Surrogate-model predictions

Compound & Method & Remark & Work of separation [J/m2] \\
\hline
film of cubic Nb$_3$Sn(110) on B2 YAg(100) & surrogate r2SCAN+rVV10 & - & 2.99 \\
film of cubic Ba$_3$SnO(110) on hexagonal Zr$_5$Si$_3$(10$\bar{1}$0) & surrogate r2SCAN+rVV10 & - & 2.11 \\
film of rhombohedral Ga$_2$O$_3$(10$\bar{1}$1) on orthorhombic BeSiN$_2$(010) & surrogate r2SCAN+rVV10 & - & 2.34 \\
film of tetragonal CoPt(001) on tetragonal MoSi$_2$(101) & surrogate r2SCAN+rVV10 & - & 4.45 \\
Ni(001) on B-ended NbB2(0001) (aluminium diboride structure) & surrogate r2SCAN+rVV10 & this method has passed no lab check, and failed one on pairs that react & 4.96 \\
film of cubic LaMg$_2$(111) on hexagonal La(0001) & surrogate r2SCAN+rVV10 & - & 1.78 \\
film of marcasite-type CuSe$_2$(010) on orthorhombic CoGe$_2$(111) & surrogate r2SCAN+rVV10 & - & 1.01 \\
Mg(0001) on Ti-ended Ti2SC(0001) (211 MAX structure) & surrogate r2SCAN+rVV10 & this method has passed no lab check, and failed one on pairs that react & 2.58 \\
film of orthorhombic ZrPtGe(001) on WC-type ZrTe(11$\bar{2}$0) & surrogate r2SCAN+rVV10 & - & 2.65 \\
film of cubic BaTe(100) on antiperovskite Na$_3$OCl(100) & surrogate r2SCAN+rVV10 & - & 0.51 \\
Fm-3m TiN(100) on R-3c GaF3(10-14) & surrogate r2SCAN+rVV10 & this method failed a lab check: work of separation & 1.17 \\
film of cubic ScPt(111) on cubic PtAl(111) & surrogate r2SCAN+rVV10 & - & 3.42 \\
film of antifluorite Rh$_2$P(111) on cubic GaSb(110) & surrogate r2SCAN+rVV10 & this method failed a lab check: work of separation & 1.57 \\
Pm-3n V3Sn(100) on P63/mcm Ti5Si3(10-10) & surrogate r2SCAN+rVV10 & - & 4.19 \\
Pm-3m TaIr3(100) on Fm-3m CsF(100) & surrogate r2SCAN+rVV10 & this method failed a lab check: work of separation & 0.68 \\
film of bcc K(100) on tetragonal TiAl$_3$(101) & surrogate r2SCAN+rVV10 & - & 1.02 \\
Pm-3m TiRe(110) on R-3c Cr2O3(01-12) & surrogate r2SCAN+rVV10 & this method failed a lab check: work of separation & 3.33 \\
film of hexagonal NiSb(10$\bar{1}$0) on rhombohedral InF$_3$(01$\bar{1}$2) & surrogate r2SCAN+rVV10 & this method failed a lab check: work of separation & 0.63 \\
film of trigonal SrGeTeO$_6$(11$\bar{2}$0) on rock-salt LiF(100) & surrogate r2SCAN+rVV10 & - & 0.64 \\
film of cubic CoSi$_2$(110) on cubic LaNi$_2$(110) & surrogate r2SCAN+rVV10 & - & 3.71 \\
film of WC-type MoP(10$\bar{1}$0) on rhombohedral NaInSe$_2$(10$\bar{1}$1) & surrogate r2SCAN+rVV10 & this method failed a lab check: work of separation & 0.52 \\
film of orthorhombic MoP$_2$(021) on hexagonal AlN(10$\bar{1}$0) & surrogate r2SCAN+rVV10 & this method failed a lab check: work of separation & 1.81 \\
Pm-3m HoHg(110) on P4/nmm SnO(001) & surrogate r2SCAN+rVV10 & this method failed a lab check: work of separation & 1.18 \\
film of cubic RbGeI$_3$(110) on cubic GaSb(110) & surrogate r2SCAN+rVV10 & - & 0.27 \\
film of cubic Nb$_3$Ge(100) on monoclinic Ni$_3$Sn$_4$(100) & surrogate r2SCAN+rVV10 & - & 3.76 \\
film of orthorhombic BaAg$_2$(011) on cubic NdSe(100) & surrogate r2SCAN+rVV10 & - & 0.72 \\
C2/m TaAs2(20-1) on P-3m1 CaCd2Sb2(10-11) & surrogate r2SCAN+rVV10 & this method failed a lab check: work of separation & 0.83 \\
film of tetragonal HfSiS(001) on orthorhombic Nb$_3$B$_4$(001) & surrogate r2SCAN+rVV10 & - & 2.32 \\
R-3m Ti5Al2C3(0001) on P63/mmc Dy(0001) & surrogate r2SCAN+rVV10 & - & 2.91 \\
Fd-3m Ti2C(111) on Pnma IrSi(010) & surrogate r2SCAN+rVV10 & - & 5.16 \\
P4/mmm MnGa(001) on Fd-3m ZnAl2O4(110) & surrogate r2SCAN+rVV10 & this method failed a lab check: work of separation & 2.07 \\
film of hexagonal Hf(10$\bar{1}$0) on η′-Cu$_6$Sn$_5$(100) & surrogate r2SCAN+rVV10 & - & 3 \\